| crystal | symmetry | case | functional | remark | result |
|---|---|---|---|---|---|
| melt-quenched amorphous magnesium zirconium oxynitride (Mg$_{0.7}$Zr$_{0.3}$O$_{0.791}$N$_{0.339}$) | - | - | ML-r2SCAN+rVV10 | a learned potential made the glass | elastic modulus (E) 130 GPa |
| BaSnO$_3$(100) grown on ZnGeAs$_2$(110) | - | - | ML-r2SCAN+rVV10 with HSE06 band edges | - | valence-band offset (BaSnO$_3$ minus ZnGeAs$_2$) -2.40 eV |
| CdSSe (81.25% Se)/HgCdSe (31.25% Hg) heterojunction on ZnTe(001) | - | - | ML-HSE06 with spin–orbit coupling | this method failed a lab check | conduction-band offset (Hg$_{0.3125}$Cd$_{0.6875}$Se minus CdS$_{0.1875}$Se$_{0.8125}$) -0.43 eV |
| MgCu$_2$Sb$_2$(112) slab | P$\bar{4}$m2 | - | ML-r²SCAN | - | surface energy σ 0.58 J m-2 |
| Sr$_2$WAlO$_6$ | P4/mmm | - | ML-r2SCAN+U | without LO-TO splitting | ω$_{max}$(Γ) 835 cm-1 |
| La$_2$PtWO$_8$ | I$\bar{4}$ | - | ML-r²SCAN | - | elastic shear modulus 38.1 GPa |
| a-SiO$_2$/a-HfO$_2$ heterostructure with a ternary oxide interlayer of 50 cation% Pr and 50 cation% W | - | - | ML-r²SCAN | a learned potential made the glass; this method failed a lab check; the HfO2 is largely crystalline | V$_t$ shift -0.383 V |
| Ba$_6$RuBi$_2$ | P2$_1$/c | - | ML-r²SCAN | - | E$_{form}$ -0.60 eV/atom |
| Ni$_3$WO$_6$(21$\bar{3}$4) slab | R$\bar{3}$ | from the bulk band edges | ML-HSE06 | - | ionization potential 7.10 eV |
| melt-quenched amorphous Hf$_{0.58}$Sn$_{0.37}$Ge$_{0.05}$O$_x$ | - | - | ML-r²SCAN | a learned potential made the glass | static dielectric constant 16.5 |
| Ag$_2$CdS$_2$(30$\bar{2}$) slab | P2$_1$/c | - | ML-r2SCAN+rVV10 | - | ionization potential 5.62 eV |
| tetragonal Zn₉Pd₂Ce | No. 141 | - | ML-r²SCAN | - | elastic shear modulus 42.7 GPa |